Neural-network predictions for real and hypothetical materials (not first-principles results):

We ran ML-r²SCAN on Nb₃IrN in Cmcm, No. 63 and found that its average linear thermal expansivity at room temperature is 6 10⁻⁶/K. When RhTe on 4H-SiC(000-1) is calculated with ML-r2SCAN with HSE06 band edges (remark: this method failed a lab check), the n-type barrier height is 1.5 eV.